# Learned estimates of DFT results for possibly hypothetical materials (not first-principles results)

formula; functional; remark; electron injection barrier [eV]
triclinic HfZrO4(001) [baddeleyite (001)] with a SrHg(110) overlayer; ML-r2SCAN+rVV10 with HSE06 band edges; this method failed a lab check; 0.84
KAlF4(001) with a TaB2(10-12) overlayer; ML-r2SCAN+rVV10 with HSE06 band edges; this method failed a lab check; 4.77
cubic La2O3(110) with a hexagonal Co(10-11) overlayer; ML-r2SCAN+rVV10 with HSE06 band edges; this method failed a lab check; 1.57
CaZn2As2(10-11) with a tetragonal YSi2(103) overlayer; ML-r2SCAN+rVV10 with HSE06 band edges; this method failed a lab check; 1.07
ZrS2(0001) with a TiB2(0001) overlayer; ML-r2SCAN+rVV10 with HSE06 band edges; this method failed a lab check; 0.17
NaLuS2(10-14) with a monoclinic MoO2(010) overlayer, fit 2; ML-r2SCAN+rVV10 with HSE06 band edges; this method failed a lab check; 2.52
Gd2Ti2O7(110) with a Hf(0001) overlayer; ML-r2SCAN+rVV10 with HSE06 band edges; "this method failed a lab check; 4f levels left out"; 0.54
SnO2(110) with an Er(10-10) overlayer; ML-r2SCAN+rVV10 with HSE06 band edges; "this method failed a lab check; 4f levels left out"; -0.67
Fm-3m TiC(100) on Cmm2 V2MoO8(010); ML-r2SCAN+rVV10 with HSE06 band edges; this method failed a lab check; 0.01
Sr3SiO(100) with a Ti8Se3(20-1) overlayer; ML-r2SCAN+rVV10 with HSE06 band edges; this method failed a lab check; 0.58
Li2Se(111) with a bcc W(110) overlayer; ML-r2SCAN+rVV10 with HSE06 band edges; this method failed a lab check; 1.16
P(010) with a Pd2Si(10-10) overlayer; ML-r2SCAN+rVV10 with HSE06 band edges; this method failed a lab check; 0.26
NaCl(100) with a NiGe(011) overlayer; ML-r2SCAN+rVV10 with HSE06 band edges; this method failed a lab check; 3.07
P63/mcm Hf5Si3(10-10) on F-43m BeSe(111)A; ML-r2SCAN+rVV10 with HSE06 band edges; this method failed a lab check; 1.02
CaAgP(10-10) with a Pm(0001) overlayer; ML-r2SCAN+rVV10 with HSE06 band edges; "this method failed a lab check; 4f levels left out"; -0.05
MgBr2(0001) with a HfH2(101) overlayer, fit 2; ML-r2SCAN+rVV10 with HSE06 band edges; this method failed a lab check; 0.89